compound & space group & theory & effective mass (holes) [mₑ] \\
\hline
monoclinic FeScSi2O7 & C2, no. 5 & ML-r²SCAN+U+rVV10 & 5.0 \\